Estimates, from a fitted model

Columns: ML-estimated thermal conductivity λ [W m⁻¹ K⁻¹]; ML-estimated formation enthalpy [eV/atom]
Eu3AlAs3: 1.54 -1.29
DyFe4Gd3O6Se6: 1.93 -2.03
Na3NdSb2: 1.59 -0.78
Ga3Gd6InO15: 3.05 -3.17
Ti3Al2Cd2.93Fe0.07H0.28O12: 2.33 -2.72
AsCrS: 5.0 -0.58
Cr2H10C2N2S7: 1.72 -0.31
Ca4Nb2O9: 3.43 -3.27